# Surrogate-model predictions for known or invented materials

At the ML-r2SCAN+rVV10 level, the (0 2 3) face of Sc4NiC2 (scandium nickel carbide) [Cmcm, orthorhombic] shows a surface formation energy of 1.6 J m⁻².